Wherever a method is named below, the value is a machine-learned estimate of what it would give, not a calculation or measurement. Some random noise has been added.

For the impurity-modified work of separation of KCl(001) (rock salt structure) coated with Ir(111), with 10.3 H atoms per square nanometre at the boundary (remark: this method failed a lab check: a work of adhesion's change between two substrates), estimated r2SCAN+rVV10 yields 0.5 J/m².
The predicted work of adhesion (energy per area to part the interface into relaxed surfaces, leaving the impurity where the energy is lower) for the Ta(110)/BaO(110) (rock salt structure) boundary decorated with H at a coverage of 0.82 ML (remark: this method failed a lab check: a work of adhesion's change between two substrates), using estimated r2SCAN+rVV10, is 0.9 J/m².
With estimated r2SCAN+rVV10, the work of separation after relaxation for CuAu(101) on Ta2Si(112) (CuAl2 structure) with 8.6 atoms of B per square nanometre trapped beneath the film (remark: this method has passed no lab check, and failed one on pairs that react) is 2.5 J/m2.
The interfacial work of separation that estimated r2SCAN assigns to SrO(001) (rock salt structure) coated with Cu3Au(111), with H at an areal density of 5.3 nm^-2 at the boundary (remark: not checked against measurements) is 0.79 J/m2.
If you need the relaxed separation work (lower of the values for leaving the impurity on the film or on the substrate) for Re(0001)/MnP-type PdSi(011) with 11.5 atoms of B per square nanometre between film and substrate (remark: not checked against measurements), estimated r2SCAN gives about 2.4 J/m².
The estimated r2SCAN+rVV10 value of the relaxed work of separation (impurity left on the energetically preferred surface) for LaScO3(010) (orthorhombic perovskite structure) covered first with 6.1e14 atoms/cm² of S and then with Ti(0001) (remark: this method failed a lab check: a work of adhesion's change between two substrates) is 1.7 J/m2.
Estimated r2SCAN puts the relaxed work of adhesion for W(110)/baddeleyite-type HfO2(001) with Cl at 8.8 atoms per nm² between film and substrate (remark: not checked against measurements) at 0.1 J/m².
In this work, the impurity-modified work of separation for the In(101)-on-wurtzite-type ZnO(11-20) interface carrying B at a coverage of 1 ML (remark: this method failed a lab check: a work of adhesion's change between two substrates) at the estimated r2SCAN+rVV10 level is 0.77 J/m2.
The work of separation after relaxation for the In(101)-on-fluorite-type BaF2(111) interface carrying O at a dose of 1.2e15 cm^-2 (remark: not checked against measurements), according to estimated r2SCAN, is 0.56 J/m².
Estimated impurity-modified work of separation for In(101) on HfC(001) (rock salt structure) with 1 ML of O trapped beneath the film (remark: not checked against measurements) (estimated r2SCAN): 1.9 J/m2.
Turning to an overlayer of Cu(111) on B2O3(01-11) (trigonal boria structure) with 5.1e14 Si atoms per square centimetre at the buried interface (remark: this method failed a lab check: a work of adhesion's change between two substrates), the estimated r2SCAN+rVV10 work of separation (relaxed, with the impurity staying on whichever surface gives the lower energy) amounts to 0.1 J/m².
